# Approximate values from a learned model for possibly hypothetical materials

According to ML-r2SCAN, ZrCo4Zn2Al in P4/mmm has an unscreened Drude plasma frequency ħω_p of 2.93 eV. According to ML-r2SCAN, Ca5PtAg2 in Pbam has an unscreened Drude plasma frequency ħω_p of 3.11 eV. According to ML-r2SCAN, the Y-Al-Zn-Ag compound Y$_6$Al$_4$Zn$_3$Ag in P6$_3$/mmc, hexagonal has an unscreened Drude plasma frequency ħω_p of 2.00 eV. According to ML-r2SCAN, the Ti-Rh-Al compound TiRhAl in P6$_3$/mmc, hexagonal has an unscreened Drude plasma frequency ħω_p of 3.68 eV. At the ML-r2SCAN level, the Hf-Zr-Sn-Pd compound Hf$_4$Zr$_6$Sn$_5$Pd$_{15}$ in P1, triclinic shows an unscreened Drude plasma frequency ħω_p of 1.90 eV. At the ML-r2SCAN level, MgAg7Pt3Au2 in P-1 shows an unscreened Drude plasma frequency ħω_p of 5.82 eV. According to ML-r²SCAN+rVV10, In$_4$Te$_3$O$_2$ in P4/mmm, tetragonal has an unscreened Drude plasma frequency ħω_p of 3.83 eV. According to ML-r2SCAN, BaCa$_{12}$Mg$_9$Al$_9$Ni in P1, triclinic has an unscreened Drude plasma frequency ħω_p of 2.11 eV. According to ML-r2SCAN, Sr3CuZn in P21/m has an unscreened Drude plasma frequency ħω_p of 2.83 eV. According to ML-r2SCAN, the Rh-Cu-Cd compound Rh$_{14}$CuCd in P4/mmm, tetragonal has an unscreened Drude plasma frequency ħω_p of 5.21 eV. At the ML-r2SCAN level, scandium cobalt silicide (Sc$_2$CoSi) in Amm2, orthorhombic shows an unscreened Drude plasma frequency ħω_p of 2.78 eV. At the ML-r2SCAN level, the Co-Ni-Ir compound CoNi$_6$Ir in P4/mmm, tetragonal shows an unscreened Drude plasma frequency ħω_p of 5.86 eV. According to ML-r2SCAN, mercury zirconium carbide (HgZr$_2$C) in R$\bar{3}$m, rhombohedral has an unscreened Drude plasma frequency ħω_p of 4.06 eV. According to ML-r2SCAN, the Ta-V-W compound Ta$_4$V$_4$W in I4/mmm, tetragonal has an unscreened Drude plasma frequency ħω_p of 4.39 eV. At the ML-r2SCAN level, strontium indium niobium oxide (SrInNb$_2$O$_6$) in Fm$\bar{3}$m, cubic shows an unscreened Drude plasma frequency ħω_p of 3.85 eV. At the ML-r2SCAN level, Mg4MnNb3N8 in P-3m1 shows an unscreened Drude plasma frequency ħω_p of 3.07 eV. At the ML-r2SCAN level, Li2HfZrZnIr in I4/mmm shows an unscreened Drude plasma frequency ħω_p of 3.56 eV. According to ML-r2SCAN, the Sr-Ta-Ag-Zn compound SrTaAgZn in Pmn2$_1$, orthorhombic has an unscreened Drude plasma frequency ħω_p of 3.05 eV. At the ML-r2SCAN level, Rh4Si2IrSn in P4/mmm shows an unscreened Drude plasma frequency ħω_p of 3.63 eV. According to ML-r2SCAN, the Sr-Cu-Ru-Rh compound Sr$_4$Cu$_4$RuRh in Immm, orthorhombic has an unscreened Drude plasma frequency ħω_p of 3.06 eV. At the ML-r2SCAN level, the La-Zr-Zn compound LaZr$_4$Zn$_5$ in P4/mmm, tetragonal shows an unscreened Drude plasma frequency ħω_p of 2.46 eV. According to ML-r2SCAN, the Ta-Rh-In compound TaRh$_4$In$_3$ in P4/mmm, tetragonal has an unscreened Drude plasma frequency ħω_p of 4.07 eV. At the ML-r2SCAN level, the Zn-Co-Ga compound Zn$_2$Co$_3$Ga$_3$ in Pmmm, orthorhombic shows an unscreened Drude plasma frequency ħω_p of 3.42 eV. At the ML-r2SCAN level, SrAg$_2$GeSb in P4/nmm, tetragonal shows an unscreened Drude plasma frequency ħω_p of 4.14 eV. According to ML-r2SCAN, the La-Pt-Ga-Ag compound La$_2$Pt$_3$GaAg$_4$ in P$\bar{4}$m2, tetragonal has an unscreened Drude plasma frequency ħω_p of 4.16 eV. According to ML-r2SCAN, the La-Y-In compound La$_{15}$YIn$_4$ in P4/mmm, tetragonal has an unscreened Drude plasma frequency ħω_p of 2.61 eV. At the ML-r2SCAN level, InNi$_{15}$Sn$_3$GeAs in P4/mmm, tetragonal shows an unscreened Drude plasma frequency ħω_p of 2.28 eV. At the ML-r2SCAN level, the Au-In-Sn compound Au$_5$In$_4$Sn in I4/m, tetragonal shows an unscreened Drude plasma frequency ħω_p of 8.19 eV. At the ML-r2SCAN level, Ti5Al3Ag2Ir18 in P4/mmm shows an unscreened Drude plasma frequency ħω_p of 3.97 eV. At the ML-r2SCAN level, lanthanum platinum carbide (LaPt$_3$C) in Pm$\bar{3}$m, cubic shows an unscreened Drude plasma frequency ħω_p of 4.40 eV. According to ML-r2SCAN, the Ni-Ti-In compound NiTi$_2$In in P4/mmm, tetragonal has an unscreened Drude plasma frequency ħω_p of 3.25 eV. At the ML-r2SCAN level, tantalum rhodium germanide (Ta$_5$Rh$_2$Ge) in I4/mcm, tetragonal shows an unscreened Drude plasma frequency ħω_p of 2.89 eV.